Output of a DFT surrogate for materials that may not exist (not first-principles results)

[ML-r2SCAN meta-GGA] B16Co2Fe2Sb5Sc9 (P-3m1): interband ε2 (3 eV) = 14.5
[ML-r2SCAN meta-GGA] Ca2In3Pd4Zn (P-4m2): interband ε2 (3 eV) = 5.48
[ML-r2SCAN meta-GGA] IrMo4Ti5 (P4/mmm): interband ε2 (3 eV) = 19.9
[ML-r2SCAN meta-GGA] Y6MnZn4Cu5 (C2/m): interband ε2 (3 eV) = 8.4
[ML-r2SCAN meta-GGA] Ba2In8Pd24Rh2Sr (P4/mmm): interband ε2 (3 eV) = 10.6
[ML-r2SCAN meta-GGA] Ga6Ge4Pt9Rh3Si2 (P-3): interband ε2 (3 eV) = 15.4
[ML-r2SCAN meta-GGA] InNaPt2Si (P6mm): interband ε2 (3 eV) = 9.2
[ML-r2SCAN meta-GGA] CuLa3W3 (Cmcm): interband ε2 (3 eV) = 15.9
[ML-r2SCAN meta-GGA] Ga5PtSb3Zn15 (C2/m): interband ε2 (3 eV) = 16.2
[ML-r2SCAN meta-GGA] BaZrAu2Sb (I-4m2): interband ε2 (3 eV) = 11.4
[ML-r2SCAN meta-GGA] AlRh3Zn2 (P4/mmm): interband ε2 (3 eV) = 11.3
[ML-r2SCAN meta-GGA] Ga4NiRhSr6 (P-42_1m): interband ε2 (3 eV) = 7.34
[ML-r2SCAN meta-GGA] Ir5Mn4Y (P4/mmm): interband ε2 (3 eV) = 19.1
[ML-r2SCAN meta-GGA] AuIr3La2Si4 (P3): interband ε2 (3 eV) = 11.0
[ML-r²SCAN+rVV10] Se7Y5 (C2/m): interband ε2 (3 eV) = 1.63
[ML-r2SCAN meta-GGA] LaPt9Sr2 (R-3m): interband ε2 (3 eV) = 11.8